Estimated by a model fitted to DFT

Pmmn Ag3Sn(100) on Pm-3m TbZn(110) / ML-estimated r2SCAN+rVV10 / work of separation 2.02 J/m²